Machine-learning estimates, not calculations

1. Rh2P(111) on top of LaGa2(0001): estimated r²SCAN+rVV10 work of separation 2.68 J/m²
2. LaGa2(10-11) on top of Pd3Te2(010): estimated r²SCAN+rVV10 work of separation 2.17 J/m²
3. BeSe(110) on top of Sr2NI(10-14): estimated r²SCAN+rVV10 work of separation 0.41 J/m²
4. ZnO(10-10) on top of CdO(100): estimated r²SCAN+rVV10 work of separation 1.27 J/m²
5. V3S(110) on top of Zn(10-10): estimated r²SCAN+rVV10 work of separation 2.47 J/m²
6. PtSi(100) on top of YCuO2(10-10): estimated r²SCAN+rVV10 (remark: this method failed a lab check: work of separation) work of separation 1.5 J/m²
7. Ca(001)/KCl(001) stack: estimated r²SCAN+rVV10 (remark: this method failed a lab check: a work of adhesion's change between two substrates) work of separation 0.22 J/m²
8. NbRh3(100) on top of PdCoO2(0001): estimated r²SCAN+rVV10 work of separation 5.66 J/m²
9. OsSi(110) on top of SrCN2(01-12): estimated r²SCAN+rVV10 work of separation 1.07 J/m²
10. CaAg(010) on top of VIr3(111): estimated r²SCAN+rVV10 work of separation 2.67 J/m²
11. InSb(100) on top of TiO2(100) (P42/mnm): estimated r²SCAN+rVV10 work of separation 0.51 J/m²
12. V3B2(100) on top of α-W(100): estimated r²SCAN+rVV10 work of separation 5.95 J/m²
13. P63/mmc Ti2GaC(0001) on P4/nmm SnO(001): estimated r²SCAN+rVV10 (remark: this method failed a lab check: work of separation) work of separation 1.92 J/m²
14. SrTl(110) on top of AlAs(110): estimated r²SCAN+rVV10 (remark: this method failed a lab check: work of separation) work of separation 1.32 J/m²
15. Sb(0001) on top of Hf5Si3(10-11): estimated r²SCAN+rVV10 work of separation 1.99 J/m²
16. V6Si5(011) on top of Pd4Se(110): estimated r²SCAN+rVV10 work of separation 4.04 J/m²
17. Hf(0001) on top of Ba3P2O8(0001): estimated r²SCAN+rVV10 (remark: this method failed a lab check: work of separation) work of separation 0.63 J/m²
18. Cu2SnTe3(010) on top of AgScSe2(10-10): estimated r²SCAN+rVV10 (remark: this method failed a lab check: work of separation) work of separation 0.33 J/m²
19. Pm-3m ScAl3(100) on I4/mcm Mo2B(001): estimated r²SCAN+rVV10 work of separation 4.59 J/m²
20. Pt3Te4(0001) on top of InP(111)B: estimated r²SCAN+rVV10 (remark: this method failed a lab check: work of separation) work of separation 0.49 J/m²
21. NdSb(100) on top of Ti6O(0001): estimated r²SCAN+rVV10 work of separation 2.27 J/m²
22. Y2C(0001) on top of NbAs(001): estimated r²SCAN+rVV10 work of separation 2.75 J/m²
23. Ta(110)/PtSi(011) stack: estimated r²SCAN+rVV10 (remark: this method has passed no lab check, and failed one on pairs that react) work of separation 3.8 J/m²
24. Y2BiO2(103) on top of ThN(100): estimated r²SCAN+rVV10 work of separation 1.63 J/m²